Surrogate-model predictions

| Compound | Theory | Interfacial work of separation [J m⁻²] |
|---|---|---|
| film of CsCl-type SmRh (111) on hexagonal Co (0001) | ML-predicted r²SCAN+rVV10 | 3.29 |